Predictions of a model fitted to DFT for materials that may not exist:

orthorhombic Ag$_2$HgGeS$_4$ (Pmn2$_1$)
functional: ML-r²SCAN+rVV10
energy of formation: -0.27 eV/atom

cubic NiCoSe (F$\bar{4}$3m)
functional: ML-r²SCAN
energy of formation: -0.02 eV/atom

β-Co, $\mathrm{Co_{i}}$ migration, path: the easiest
functional: ML-r²SCAN on a learned potential's paths
migration barrier: 0.29 eV

tetragonal Sc$_4$AgCd$_3$ (P4/mmm), neutral point defect $\mathrm{V_{Sc}}$, Sc-rich
functional: ML-r²SCAN
defect formation energy: 1.69 eV

ZrMn2Pd8 (C2/m), (21-1) surface
functional: ML-r²SCAN
surface energy: 1.70 J/m2

Hf$_2$S(0001)/Ru(10$\bar{1}$1), coincidence cell 4
functional: ML-r²SCAN+rVV10
remark: this method failed a lab check
work of separation: 5.55 J/m²

MnWCoMg (F-43m)
functional: ML-r²SCAN
shear modulus: 97 GPa

InAs–Al$_{0.25}$Ga$_{0.75}$As$_{0.3125}$Sb$_{0.6875}$ heterointerface on In$_{0.375}$Al$_{0.625}$As(001)
functional: ML-HSE06+SOC
remark: this method failed a lab check
electron barrier from the first layer into the second: 1.03 eV

orthorhombic Sm$_2$(CN$_2$)$_3$ (Aem2)
functional: ML-r²SCAN
electronic permittivity: 4.31

orthorhombic Bi$_2$MoO$_6$ (010) surface (Cmce)
functional: ML-r²SCAN
surface energy: 0.49 J/m2

amorphous As79Sc16Mg5 oxide
functional: an ML model of a learned potential
density: 3.55 g/cm³

triclinic Al$_3$V$_2$In$_6$PO$_{18}$ (1$\bar{1}$0) surface (P$\bar{1}$), from the bulk band edges
functional: ML-r²SCAN+U
ionization energy: 5.64 eV